# Values estimated by a neural network for possibly hypothetical materials (not first-principles results)

With ML-r²SCAN+rVV10, we obtain for Fm-3m VH2(111) on Pm-3n Nb3Au(111) a contact potential of 0.52 eV.
With ML-r²SCAN+rVV10, we obtain for the LaCuO₃ (011̄2)/Ti₃InN (111) interface, fit 2 a contact potential of 1.57 eV.